# Approximate values from a learned model for possibly hypothetical materials (not first-principles results)

According to ML-DFT (r2SCAN), HfZnP (P3) has an interband ε2 (0.75 eV) of 28.3.
At the ML-DFT (r2SCAN) level, BaCa3Cu (Pm-3m) shows an interband ε2 (0.75 eV) of 34.6.
According to ML-DFT (r2SCAN), Ag6AlIn (P4/mmm) has an interband ε2 (0.75 eV) of 24.1.
At the ML-DFT (r2SCAN) level, Zr2CN (P4/mmm) shows an interband ε2 (0.75 eV) of 10.1.
At the ML-DFT (r2SCAN) level, LaEuDyIn4Pd4 (Amm2) shows an interband ε2 (0.75 eV) of 45.3.
According to ML-DFT (r2SCAN), Al3In20PtRh16 (P21) has an interband ε2 (0.75 eV) of 36.0.
At the ML-DFT (r2SCAN) level, Ba4Sb5Al (P4/mmm) shows an interband ε2 (0.75 eV) of 12.2.
At the ML-DFT (r2SCAN) level, NbTc12W3 (P4/mmm) shows an interband ε2 (0.75 eV) of 57.
According to ML-DFT (r2SCAN), Zr4MoAg3 (R32) has an interband ε2 (0.75 eV) of 54.
According to ML-DFT (r2SCAN), ZrRu3Ga2 (P4/mmm) has an interband ε2 (0.75 eV) of 21.0.
At the ML-DFT (r2SCAN) level, PtPd8Bi2 (C2/m) shows an interband ε2 (0.75 eV) of 71.
According to ML-DFT (r2SCAN), TiPd2Ag (Pmmn) has an interband ε2 (0.75 eV) of 26.8.
At the ML-DFT (r2SCAN) level, Sc4Pd2CuZn (R-3m) shows an interband ε2 (0.75 eV) of 25.9.
According to ML-DFT (r2SCAN), Ho3IrB7 (Cmcm) has an interband ε2 (0.75 eV) of 24.7.
According to ML-r2SCAN+rVV10, Bi4CuSe7 (P-3m1) has an interband ε2 (0.75 eV) of 9.4.
At the ML-DFT (r2SCAN) level, Ga2ZnH3 (Cmmm) shows an interband ε2 (0.75 eV) of 12.3.